Estimates from a network trained on simulations for possibly hypothetical materials:

With ML-r²SCAN+U and HSE06, we obtain for Sr4Ca2Mg2NiO9 (P21) a static dielectric constant of 15.3.
Calculations on the point defect N_Se in Ga₇Se₁₀ (No. 155) (in the growth that favours it most) with ML-r²SCAN+rVV10 with HSE06 band edges (remark: further charges may be stable) yield a defect formation energy with EF halfway between the VBM and CBM of 1.57 eV.